## Ta(110)/Nb2C(01−12) stack
ML-r2SCAN+rVV10 results
interface spacing: 1.90 Å

## Cd(0001)/C-ended Ti3AlC(111) stack
ML-r2SCAN+rVV10 results
interface spacing: 1.87 Å

## Pb(111)/Li2CO3(001) stack
ML-r2SCAN+rVV10 results
interface spacing: 3.18 Å

## Ag(001) on KBr(110) (rock salt structure)
ML-r2SCAN+rVV10 results
interface spacing: 2.87 Å

## NiAl(110) on MgO(110) (rock salt structure)
ML-r2SCAN+rVV10 results
interface spacing: 2.17 Å

## Ag(111)/LaPO4(001) stack
ML-r2SCAN+rVV10 results
interface spacing: 2.15 Å

## Pb(111)/SrMoO4(112) stack
ML-r2SCAN+rVV10 results
interface spacing: 2.14 Å

## TiN(001)/PdCoO2(01−12) stack
ML-r2SCAN+rVV10 results
interface spacing: 1.93 Å

## Pt(001)/Al-ended Nb2AlC(0001) stack
ML-r2SCAN+rVV10 results
interface spacing: 1.88 Å

## Rh(111) on Pd2Si(10−11) (Fe2P structure)
ML-r2SCAN+rVV10 results
interface spacing: 1.72 Å

## Cd(0001)/NaTaO3(001) stack
ML-r2SCAN+rVV10 results
interface spacing: 2.59 Å

## Mo(110) on Nb2C(01−12) (anti-CdI2 structure)
ML-r2SCAN+rVV10 results
interface spacing: 1.95 Å

## Ni(001)/Li3PO4(010) stack
ML-r2SCAN+rVV10 results
interface spacing: 2.22 Å

## Sr(111)/Ta2O5(110) stack
ML-r2SCAN+rVV10 results
interface spacing: 1.38 Å

## Pt(001)/TiAl-ended Ti3AlC(001) stack
ML-r2SCAN+rVV10 results
interface spacing: 1.87 Å

## Al3Sc(111)/β-silicon nitride-structured Si3N4(0001) stack
ML-r2SCAN+rVV10 results
interface spacing: 1.73 Å

## Cu(111) on LaOBr(001) (matlockite structure)
ML-r2SCAN+rVV10 results
interface spacing: 2.80 Å

## Rh(111)/Ti-ended Ti2SC(0001) stack
ML-r2SCAN+rVV10 results
interface spacing: 2.23 Å

## Al3Sc(111)/KBr(001) stack
ML-r2SCAN+rVV10 results
interface spacing: 3.09 Å

## Mg(0001)/B-ended ReB2(0001) stack
ML-r2SCAN+rVV10 results
interface spacing: 1.87 Å

## Fe(110)/Hf-ended SrHfO3(101) stack
ML-r2SCAN+rVV10 results
interface spacing: 1.95 Å

## Nb(110) on TaN(10−11) (ε-TaN structure)
ML-r2SCAN+rVV10 results
interface spacing: 1.43 Å

## In(101) on BaO-ended BaTiO3(001) (cubic perovskite structure)
ML-r2SCAN+rVV10 results
interface spacing: 3.04 Å

## Cu(001) on ZrO2(001) (baddeleyite structure)
ML-r2SCAN+rVV10 results
interface spacing: 1.63 Å